formula, space group, theory, Abbe value
C₁₂H₈I₅SO, P-1, ML-r2SCAN+rVV10 shifted to the HSE06 gap, 9